Surrogate-model predictions for possibly hypothetical materials

Calculations on CaScTe (space group Imma) with ML-DFT-r2SCAN yield an ε_2^inter(0.75 eV) of 17.
With ML-DFT-r2SCAN, we obtain for Nb5Ir (space group P4/mmm) an ε_2^inter(0.75 eV) of 76.
Calculations on Ir8Cu2Au (space group C2/m) with ML-DFT-r2SCAN yield an ε_2^inter(0.75 eV) of 129.
Calculations on MgNb4Rh5 (space group P4/mmm) with ML-DFT-r2SCAN yield an ε_2^inter(0.75 eV) of 36.
With ML-DFT-r2SCAN, we obtain for Ti2B (space group R3m) an ε_2^inter(0.75 eV) of 49.
Calculations on Ni4PdGa5 (space group P4/mmm) with ML-DFT-r2SCAN yield an ε_2^inter(0.75 eV) of 8.
With ML-DFT-r2SCAN, we obtain for SrNb2As2 (space group I4/mmm) an ε_2^inter(0.75 eV) of 12.
Calculations on Ag4SnGa4 (space group I4/mmm) with ML-DFT-r2SCAN yield an ε_2^inter(0.75 eV) of 84.
With ML-DFT-r2SCAN, we obtain for Sm4InRh (space group P-3m1) an ε_2^inter(0.75 eV) of 49.
With ML-DFT-r2SCAN, we obtain for HfNbAl6 (space group P-6m2) an ε_2^inter(0.75 eV) of 31.
Calculations on WNbCuZn (space group Cmm2) with ML-DFT-r2SCAN yield an ε_2^inter(0.75 eV) of 51.
Calculations on Sr5LaMg6 (space group Immm) with ML-DFT-r2SCAN yield an ε_2^inter(0.75 eV) of 38.
With ML-DFT-r2SCAN, we obtain for Y4Ga6Si2Rh3 (space group R-3m) an ε_2^inter(0.75 eV) of 41.
With ML-DFT-r2SCAN, we obtain for Ti8N11 (space group C2/m) an ε_2^inter(0.75 eV) of 8.
With ML-DFT-r2SCAN, we obtain for MgNiPdAg (space group F-43m) an ε_2^inter(0.75 eV) of 34.
With ML-DFT-r2SCAN, we obtain for SrAuIr2Ga2 (space group P-3m1) an ε_2^inter(0.75 eV) of 29.
With ML-DFT-r2SCAN, we obtain for W3Mn8Al (space group P3m1) an ε_2^inter(0.75 eV) of 61.
Calculations on Ta21TiV2Pt7C9 (space group P3m1) with ML-DFT-r2SCAN yield an ε_2^inter(0.75 eV) of 55.
Calculations on TaRuPdPt (space group Pmmm) with ML-DFT-r2SCAN yield an ε_2^inter(0.75 eV) of 30.
Calculations on Hf2ZrMn4Fe5 (space group P2/m) with ML-DFT-r2SCAN yield an ε_2^inter(0.75 eV) of 51.
With ML-DFT-r2SCAN, we obtain for ScTa2Ag4Ge2Si2 (space group Immm) an ε_2^inter(0.75 eV) of 29.
With ML-DFT-r2SCAN, we obtain for NaPrGe (space group P-62m) an ε_2^inter(0.75 eV) of 12.
With ML-DFT-r2SCAN, we obtain for Ti5Ta5P6 (space group Amm2) an ε_2^inter(0.75 eV) of 56.
Calculations on Y36Mn14Ni18Ge11 (space group P-3m1) with ML-DFT-r2SCAN yield an ε_2^inter(0.75 eV) of 39.
With ML-DFT-r2SCAN, we obtain for SrPt2Ga2 (space group I4/mmm) an ε_2^inter(0.75 eV) of 41.
With ML-DFT-r2SCAN, we obtain for Ca4MgAl3 (space group P4/mmm) an ε_2^inter(0.75 eV) of 19.
With ML-DFT-r2SCAN, we obtain for CaAc2SiN (space group P4/mmm) an ε_2^inter(0.75 eV) of 8.
With ML-r2SCAN+U, we obtain for NdNiO2 (space group P4/mmm) an ε_2^inter(0.75 eV) of 6.
With ML-DFT-r2SCAN, we obtain for Ta3Nb21Pd6Rh2 (space group Pmmm) an ε_2^inter(0.75 eV) of 92.
Calculations on Sc4Zn2HfY (space group R-3m) with ML-DFT-r2SCAN yield an ε_2^inter(0.75 eV) of 41.
With ML-DFT-r2SCAN, we obtain for LaMgZrAg (space group P4mm) an ε_2^inter(0.75 eV) of 58.
Calculations on La6IrGa (space group Amm2) with ML-DFT-r2SCAN yield an ε_2^inter(0.75 eV) of 71.